Surrogate-model predictions for possibly hypothetical materials:

orthorhombic Zn2Rh6Pd [Amm2, no. 38] | ML-r²SCAN | Drude plasma frequency: 3.74 eV
orthorhombic SnMg3Ag4 [Pmm2, no. 25] | ML-r²SCAN | Drude plasma frequency: 6.07 eV
RbIr4Al3Sb [P4/nmm] | ML-r2SCAN+rVV10 | Drude plasma frequency: 3.59 eV
Mg3Pd4P4 [Immm] | ML-r²SCAN | Drude plasma frequency: 3.73 eV
orthorhombic NiBi4Te2 [Cmcm, no. 63] | ML-r2SCAN+rVV10 | Drude plasma frequency: 2.86 eV
Y3Pd2Mo4 [C2/m] | ML-r²SCAN | Drude plasma frequency: 3.07 eV
cubic Fe4W3Ti [Im-3m, no. 229] | ML-r²SCAN | Drude plasma frequency: 4.51 eV
monoclinic NiCoSc4 [C2/c, no. 15] | ML-r2SCAN, from the Fermi surface | mean intraband plasma frequency: 1.97 eV
monoclinic Ga2AuLa8 [C2/m, no. 12] | ML-r2SCAN, from the Fermi surface | mean intraband plasma frequency: 2.22 eV
HfTiZn2 [Fm-3m] | ML-r²SCAN | Drude plasma frequency: 1.95 eV
Pt2TeSe2 [Immm] | ML-r²SCAN | Drude plasma frequency: 3.92 eV
orthorhombic Sn4Rb3Br12 [Pmm2, no. 25] | ML-r2SCAN+rVV10 | Drude plasma frequency: 1.88 eV
orthorhombic Ce2CsSe5 [Cmcm, no. 63] | ML-r2SCAN+rVV10 | Drude plasma frequency: 0.97 eV
tetragonal Np4SiSe3 [I4/mmm, no. 139] | ML-r2SCAN+rVV10 | Drude plasma frequency: 2.30 eV
tetragonal Cu5Ni4Rh [P4/mmm, no. 123] | ML-r²SCAN | Drude plasma frequency: 5.18 eV
Hf3Ti21Bi4N15 [P-6] | ML-r²SCAN | Drude plasma frequency: 2.38 eV
Ca2Cu3FeSc4 [P-4m2] | ML-r²SCAN | Drude plasma frequency: 2.43 eV
La2Ir3PdGa4 [P-4m2] | ML-r²SCAN | Drude plasma frequency: 3.83 eV
Ti2MnPt [P4/mmm] | ML-r²SCAN | Drude plasma frequency: 4.52 eV
monoclinic TaZnNi6La2 [C2/m, no. 12] | ML-r²SCAN | Drude plasma frequency: 2.56 eV
monoclinic BiIr2Mg8 [Cm, no. 8] | ML-r²SCAN | Drude plasma frequency: 3.56 eV
monoclinic NbCe2S6 [P2_1/c, no. 14] | ML-r²SCAN | Drude plasma frequency: 0.53 eV
orthorhombic OsMn3Ta4 [Pmmm, no. 47] | ML-r²SCAN | Drude plasma frequency: 4.26 eV
tetragonal Al2Rh2GaFeTi2 [P-4m2, no. 115] | ML-r²SCAN | Drude plasma frequency: 2.48 eV